Estimated by a model fitted to DFT

1. cubic Mo3Ga(100)/hexagonal Mn5Ge3(10-10) junction: ML-r²SCAN+rVV10 work of separation 3.56 J m⁻²
2. fluorite-type PtIn2(111)/L12 ThRh3(111) junction: ML-r²SCAN+rVV10 work of separation 2.4 J m⁻²